Approximate values: calculated results with some random noise added.

When the tin-fluorine pair (Sn_Ge–F_i) in α-Ge is treated with approximate HSE06 hybrid DFT, the E_bind for neutral defects (> 0 is attractive) is about 0.1 eV.
Result for N replacing Ge or Si at the interface between Si0.5Ge0.5 and the Si(111) substrate (1.95×10¹⁴ cm⁻²) (remark: another sort of site lies lower; the alloy is an ordered stand-in), approximate HSE06 hybrid DFT level, energy of segregation from the silicon interior to the interface: about -0.2 eV.
Checked the approximate r2SCAN meta-GGA segregation energy from bulk In0.25Ga0.75As for Mn in place of Ga or In at the interface of In0.25Ga0.75As on GaAs(001) (1.56×10¹⁴ per cm²) and got -0.04 eV.
As for the Sn dopant occupying Si site 2 in plane 1 of an amorphous Co0.50Si0.50 contact to Si (3 Co and 4 Si nearest neighbors, sample 1), the change in n-type Schottky barrier height with approximate r2SCAN (VASP, unrelaxed, spin orbit: False) comes out at -0.05 eV.
For the E_mig for 3D diffusion for nickel hopping between interstitial positions in zinc-blende GaSb (F-43m, No. 216, neutral), the approximate HSE06 hybrid DFT value is about 0.63 eV.
For Br migration by the interstitial mechanism in CaF2 (Fm-3m, fluorite-type, charge -1), we find the approximate r2SCAN meta-GGA upper-bound migration barrier for 3D percolation to be 0.4 eV.
The approximate r2SCAN meta-GGA result for the unrelaxed interfacial separation energy per unit area of the interface between crystalline IrNb and a-Al2O3 (remark: a learned potential made the glass) is about 3.4 J m⁻².
The approximate r2SCAN+rVV10 with HSE06 band edges prediction for the conduction band step from the substrate to the film of P4/nmm LaCuOS(102) on P-4m2 AlInP2(100) [zincblende (110)] is 1.1 eV.
Question: For migration of the La_B–v_B pair in zinc-blende AsB (F-43m, No. 216, -3 charge state), what is the E_mig for 3D diffusion in approximate r2SCAN meta-GGA? Answer: about 3.05 eV.
The approximate HSE06 hybrid DFT prediction for the metastable E_CBM - E(0/-) of the sodium-vacancy pair (Na_Sr–v_Sr) in antiferrodistortive O3SrTi (remark: sensitive to the host's soft mode; the perfect host can distort, which the reference lacks; the host may rearrange around Na_Sr–v_Sr(0)) is 2.30 eV.
The approximate r2SCAN with HSE06 band edges functional places the E_F − E_v at the interface for the interface between NbPd and a-ZrO2 (remark: a learned potential made the glass; doubtful) at 3.76 eV.
Evaluating the unrelaxed interfacial separation energy per unit area for the interface between crystalline Ti3AlN4 and a-ZrO2 (remark: a learned potential made the glass) with approximate r2SCAN meta-GGA gives 2.25 J m⁻².
The approximate r2SCAN meta-GGA E_mig for 3D diffusion for migration of the W_Rh–v_Rh pair in fcc Rh (Fm-3m, No. 225) is about 2.65 eV.
Approximate PBE0 predicts the E_CBM - E(+/-) for the germanium-vacancy pair (Ge_Ga–v_O) in β-Ga2O3 (C2/m, No. 12) (remark: at or just beyond a band edge in HSE06) to be about 0.4 eV.
If approximate r2SCAN meta-GGA is used for migration of the Te_As–v_As pair in ordered zinc-blende In0.5Ga0.5As (P-4m2, No. 115, +2 charge state) (remark: The guest and the vacancy have formal charges of one sign, so they may repel, and be kept together only by the definition; In r2SCAN, at the highest saddle, a mostly filled level lies 0.22 eV above the host's conduction edge, so with that method's gap the defect may not hold this charge there), the resulting migration energy for two-dimensional diffusion in the (0 0 1) plane is about 2.57 eV.
Q: What is the approximate r2SCAN meta-GGA E_mig for 3D diffusion for arsenic hopping between interstitial positions in rhombohedral LiO3Ta (R3c, No. 161, +5 charge state) (remark: The lowest form's or the saddle's largest moves, in the smaller cell and then in HSE06, add up to over 0.8 Å, so HSE06's value is less sure)? A: about 3.50 eV.
With the approximate HSE06 hybrid DFT functional, the E_CBM - E(2+/0) for the aluminum-vacancy pair (Al_Ga–v_O) in GaInO4Zn (P2/m, No. 10, chemically ordered alloy) works out to 0.75 eV.
